Neural-network predictions for materials that may not exist (not first-principles results):

| Crystal | Space group | Method | Remark | Highest Γ-point phonon frequency [cm⁻¹] |
|---|---|---|---|---|
| tetragonal YTi₂O₅ | I4̄2m | ML-r²SCAN+U | without LO-TO splitting | 743 |
| triclinic Sr₂ZnIrO₆ | P1̄ | ML-r2SCAN meta-GGA | without LO-TO splitting | 759 |
| tetragonal PbAm₂Ti₄O₁₂ | I4/mmm | ML-HSE06 hybrid DFT | without LO-TO splitting | 802 |
| Ba7Th2Ge3O17 | Cm | ML-r2SCAN meta-GGA | without LO-TO splitting | 791 |
| Al8SbAs7 | Pmm2 | ML-r²SCAN+rVV10 | without LO-TO splitting | 401 |
| rhombohedral Cs₃Ga₆IrWS₁₄ | R3 | ML-r2SCAN meta-GGA | without LO-TO splitting | 423 |
| orthorhombic Hf₃GaN | Cmcm | ML-r2SCAN meta-GGA | without LO-TO splitting | 515 |
| monoclinic ordered CaSe₀.₂₅S₀.₇₅ | P2/c | ML-r2SCAN meta-GGA | without LO-TO splitting | 285 |
| orthorhombic ScTi₂C₃ | Immm | ML-r2SCAN meta-GGA | without LO-TO splitting | 729 |
| monoclinic MgTaVO₆ | C2/m | ML-r2SCAN meta-GGA | without LO-TO splitting | 933 |
| SnCl3 | C2/m | ML-r²SCAN+rVV10 | without LO-TO splitting | 305 |
| CdSc2O4 | Cmcm | ML-r2SCAN meta-GGA | without LO-TO splitting | 660 |
| monoclinic MgP₃O₈ | Cm | ML-PBEsol+U | without LO-TO splitting | 1334 |
| tetragonal LaRh₂B₂C | I4/mmm | ML-r2SCAN meta-GGA | without LO-TO splitting | 1196 |
| monoclinic C₈H₆N₂S₆ | P2₁/c | ML-r²SCAN+rVV10 | without LO-TO splitting | 3124 |
| orthorhombic NaYSnO₄ | Pnma | ML-r2SCAN meta-GGA | without LO-TO splitting | 714 |
| orthorhombic Cs₂Ce₂Te₅ | Cmce | ML-r2SCAN meta-GGA | without LO-TO splitting | 164 |
| Na2Ti2O5 | Ima2 | ML-r²SCAN+U | without LO-TO splitting | 838 |
| Al7H12C7S4N6 | P3m1 | ML-r²SCAN+rVV10 | without LO-TO splitting | 3201 |
| tetragonal LaYSe₂F₂ | P4mm | ML-r2SCAN meta-GGA | without LO-TO splitting | 314 |
| monoclinic Na₃AgMo₄O₁₂F₄ | C2 | ML-r²SCAN+rVV10 | without LO-TO splitting | 964 |
| triclinic Bi₄Mo₅Se₃N₃O₃₄ | P1 | ML-r²SCAN+rVV10 | without LO-TO splitting | 1321 |
| monoclinic Mo₂P₂O₁₁ | Cm | ML-r²SCAN+U | without LO-TO splitting | 1226 |
| CaFeHf(AsO4)3 | P-1 | ML-r²SCAN+U | without LO-TO splitting | 969 |